Machine-learning estimates, not calculations

crystal	method	remark	work of separation [J/m2]
P2$_{1}$/c ZnAs$_{2}$(100)/Pbca ZnSb(100) stack	ML-r2SCAN+rVV10	-	0.7
I4/mmm VNi$_{3}$(112)/F$\bar{4}$3m BP(110) stack	ML-r2SCAN+rVV10	this method failed a lab check: work of separation	3.6
Ca(001) on ZnTiO3(10−14) (ilmenite structure)	ML-r2SCAN+rVV10	this method failed a lab check: a work of adhesion's change between two substrates	2.1
Fm-3m LaS(100) on R-3m LaCuO2(01-12)	ML-r2SCAN+rVV10	this method failed a lab check: work of separation	0.93
P$\bar{3}$m1 Ti$_{2}$O(01$\bar{1}$1)/P6$_{3}$/mmc Ti(10$\bar{1}$1) stack	ML-r2SCAN+rVV10	-	4.31
Cmcm CrB(010)/Fd$\bar{3}$m LaMg$_{2}$(100) stack	ML-r2SCAN+rVV10	-	2.62
Pm$\bar{3}$m TbZn(100)/Im$\bar{3}$m Ta(100) stack	ML-r2SCAN+rVV10	-	3.28
C2/c ZnSiO3(100) on R3m MoS2(0001)	ML-r2SCAN+rVV10	-	0.45
Fm$\bar{3}$m VH$_{2}$(111)/R$\bar{3}$ MgTiO$_{3}$(0001) stack	ML-r2SCAN+rVV10	this method failed a lab check: work of separation	1.47
P6/mmm LaGa$_{2}$(10$\bar{1}$1)/I$\bar{4}$2d CdSnAs$_{2}$(110) stack	ML-r2SCAN+rVV10	this method failed a lab check: work of separation	1.41
Pnnm Zr2Se(110) on P4/mmm FeNi(100)	ML-r2SCAN+rVV10	-	3.72
Pm$\bar{3}$m TiRu(111)/Pm$\bar{3}$m HoRh(111) stack	ML-r2SCAN+rVV10	-	4.07